This document contains no calculations or measurements, only machine-learned estimates of what each named method would give. Some random noise has been added.

The table lists the ML-estimated HSE06 neutral-interstitial binding energy for Cr at an interstitial site added to a dopant-vacancy complex of composition As2V in Si as 2.4 eV.
Turning to a substitutional P atom at the plane of contact between Bi and Si (001) (remark: an idealized interface), the ML-estimated r²SCAN interfacial segregation energy amounts to -0.9 eV.
In this work, the dopant segregation energy (best interface site relative to the semiconductor interior, negative if the interface is preferred) for the Zn_Si substitutional defect at the junction of Nb₃Ga₂ and Si (110) (remark: an idealized interface) at the ML-estimated r²SCAN level is about -2.21 eV.
The ML-estimated HSE06 result for the binding energy (neutral defects, positive means attraction) of F on Si's site next to Se on Si's site in diamond cubic Si (Fd-3m) is about 2.3 eV.
Here the binding energy (positive if they attract) (between neutral defects) for the Na_i-Ni_Si complex in 4H-silicon carbide is given by ML-estimated HSE06 as 3.4 eV.
In the case of the phosphorus–rhenium complex (P_Zn–Re_Zn) in cubic ZnSe, the binding energy (positive if they attract) (between neutral defects) from ML-estimated HSE06 is about 1.2 eV.
The pairing energy (neutral defects, energy cost of separating the pair) that ML-estimated HSE06 assigns to the bismuth–selenium complex ($\mathrm{Bi_{O}}$–$\mathrm{Se_{O}}$) in ceria (CeO$_2$) (Fm$\bar{3}$m) is 0.37 eV.
This section concerns the Pd interstitial held at a monovacancy with four Ga substituted in its first shell in diamond cubic Si (Fd-3m), whose trapping energy (energy released when the neutral cluster binds one more neutral interstitial) in ML-estimated HSE06 is 2.8 eV.
For OsO₂ (101) (rutile type) coated with Ag (111), with 10.2 atoms of B per square nanometre at the boundary (remark: not checked against measurements), the relaxed adhesion energy (work per area to split the interface, minimized over which surface keeps the impurity) expected from ML-estimated r²SCAN is 0.5 J/m2.
ML-estimated r²SCAN puts the best-site segregation energy for a substitutional Al atom at the interface that SiGe₃ (001) forms with a-Tm₀.₇Al₀.₃O₀.₉₁N₀.₃₉ (remark: an idealized interface; a learned potential made the glass) at 0.20 eV.
